Properties predicted by machine learning for possibly hypothetical materials.

Ag3ErS4 [I-42m], neutral vacant S site, μ_S at the S-rich limit by ML-r²SCAN → formation enthalpy 0.35 eV
Sr2CuO3 [Immm], neutral O vacancy, O-rich by ML-r²SCAN → formation enthalpy 2.84 eV
Hf8B3N4 [C2/m], neutral N vacancy, N-rich by ML-r²SCAN → formation enthalpy 3.89 eV
Br5Er2Gd3H10O10 [P21/m], neutral vacant O site, μ_O at the O-rich limit by ML-r²SCAN → formation enthalpy 4.05 eV
AsBa4ITe2 [R-3m], neutral vacant I site, μ_I at the I-rich limit by ML-r2SCAN+rVV10 → formation enthalpy 3.94 eV
AgInO2 [R-3m], neutral vacant In site, μ_In at the In-rich limit by ML-r²SCAN → formation enthalpy 8.13 eV
O6Sr2W [P21/c], neutral vacant Sr site, μ_Sr at the Sr-rich limit by ML-r2SCAN+rVV10 → formation enthalpy 9.57 eV
IrMoO7Ru [P63/mmc], neutral vacant O site, μ_O at the O-rich limit by ML-r2SCAN+rVV10 → formation enthalpy 3.05 eV